Approximate values from a learned model for possibly hypothetical materials:

We ran ML-r2SCAN on Hf3TiSi4 (space group P1) and found that its magnetic moment per atom is 0.00 μB/atom.
When Pt₄In₈CaSr₄ (space group F4̄3m, cubic) is calculated with ML-r2SCAN, the magnetic moment per atom is 0.00 μB/atom.